Estimates from a network trained on simulations (not simulated directly)

[ML-r2SCAN] O3V4Sn (P4/mmm): formation energy with spin-orbit coupling = -1.56 eV/atom
[ML-r2SCAN] BaLa2Co (P-3m1): elastic constant (C13) = 11 GPa
[ML-r2SCAN] Sc2HfCo2 (C2/c): reflectance (550 nm) = 56.0 %
[ML-r2SCAN] Y3Mn3Zn2Au4 (R-3m): volume = 19.4 Å³/atom
[ML-r2SCAN] Pt3In8P (Pm-3m): elastic constant (C44) = 29.1 GPa
[ML-r2SCAN] Dy4B6O15 (C2/c): vibrational free energy (1000 K) = -113 meV/atom
[ML-r2SCAN shifted to the HSE06 gap] ordered Mg0.5Cd0.5Se (Pna21): efficiency of an ideal solar cell 0.5 μm thick by direct absorption = 9.6 %
[ML-r2SCAN+rVV10, against HSE06's band edges] B24SbAs23 (P31m), H_{i} center: defect's deepest level, from the nearer band edge = 0.55 eV
[ML-HSE06] Li3NbO4 (I-43m), Ni on Li's site (remark: further charges may be stable): transition level below conduction band (0/-1) = 0.96 eV
[ML-r2SCAN] Fe2PN3 (Cmc21): size of hydrostatic d = 1.10 pC/N
[ML-r2SCAN+rVV10] orthorhombic TiP2S6(100)/orthorhombic Te2SO7(010): interface dipole = 0.50 eV
[ML-r2SCAN+rVV10] Y16SiGe6PSe8 (Cm): absorption of a small sphere in water (700 to 1350 nm) = 5.64 μm²/μm³